crystal & method & remark & formation energy per atom [eV atom⁻¹] \\
\hline
a-Ta$_{22}$Ti$_{72}$Se$_6$ & ML-r²SCAN+rVV10 & a learned potential made the glass & 0.0 \\
amorphous P66La34 oxide & ML-r²SCAN+rVV10 & a learned potential made the glass & -2.9 \\
amorphous Co65Zr35 oxide & ML-r²SCAN+rVV10 & a learned potential made the glass & -2.5 \\
amorphous Co$_{78}$Ta$_{17}$Hf$_5$ alloy & ML-r2SCAN meta-GGA & a learned potential made the glass & 0.0 \\
amorphous 51.5Ga$_2$O$_3$–37.9HfO$_2$–10.6SiO$_2$ (mol%) & ML-r²SCAN+rVV10 & a learned potential made the glass & -2.5 \\
amorphous AlHfZrOxNy (Al:Hf:Zr = 45:28:27, O:N = 58:42) & ML-r²SCAN+rVV10 & a learned potential made the glass & -2.6 \\
amorphous Si50Ca18B16Al16 oxynitride with 28% N & ML-r²SCAN+rVV10 & a learned potential made the glass & -2.5 \\
amorphous Fe$_{38}$B$_{35}$Co$_{27}$ alloy & ML-r2SCAN meta-GGA & a learned potential made the glass & 0.0 \\
amorphous 82.7SiO$_2$–11.7Ta$_2$O$_5$–5.6CaO (mol%) & ML-r²SCAN+rVV10 & a learned potential made the glass & -3.0 \\
amorphous Zn60Sn20Ga20 oxide & ML-r²SCAN+rVV10 & a learned potential made the glass & -1.7 \\
a-As$_{25}$Ta$_{24}$Se$_{38}$S$_{13}$ & ML-r²SCAN+rVV10 & a learned potential made the glass & -0.5 \\
amorphous Ni$_{47}$Nb$_{53}$ alloy & ML-r2SCAN meta-GGA & a learned potential made the glass & 0.0 \\
amorphous 69.2SiO$_2$–20.8K$_2$O–5P$_2$O$_5$–5MgO (mol%) & ML-r²SCAN+rVV10 & a learned potential made the glass & -2.8 \\
amorphous Al47Zr37As11B5 oxide & ML-r²SCAN+rVV10 & a learned potential made the glass & -3.2 \\
amorphous Al46Si33B21 oxide & ML-r²SCAN+rVV10 & a learned potential made the glass & -3.0 \\
amorphous 66ZrO$_2$–22TeO$_2$–12ZnO (mol%) & ML-r²SCAN+rVV10 & a learned potential made the glass & -2.9 \\